Neural-network predictions (not first-principles results).

With ML-DFT (r2SCAN), we obtain for a dilute Ru solute in Sn (I41/amd) a heat of solution ΔH_sol from the pure element of 0.96 eV.
Calculations on non-crystalline silicon tantalum oxide (Ta/(Si+Ta) = 0.16) with ML-r2SCAN+rVV10 (remark: a learned potential made the glass) yield a tensile modulus of 66 GPa.
Calculations on mercury(II) orthoborate (Hg3(BO3)2) (R-3c) with ML-r2SCAN+rVV10 yield an effective hole mass of 3.02 m0.
Calculations on non-crystalline SnGaZnOx (Sn:Ga:Zn = 54:35:11) with ML-r2SCAN+rVV10 (remark: a learned potential made the glass) yield a dens. of 6.15 g/cm3.
With ML-r2SCAN+U and HSE06, we obtain for CaNi2V2O8 (P2_1/c) an εs of 9.8.
With ML-r2SCAN+rVV10, we obtain for bilayer NbIrSe4 (remark: this method failed a lab check) a reversible work of separation per unit interface area of 0.352 J m⁻².
With ML-r2SCAN on a learned potential's paths, we obtain for Sr diffusing interstitially in strontium tin arsenide (Sr5Sn2As6) (Pbam) (ion charge: 2, path: the easiest) a migration barrier of 0.82 eV.
With ML-r2SCAN0, we obtain for Hf3Mg3B6MoO21 (R3m) an εs of 9.8.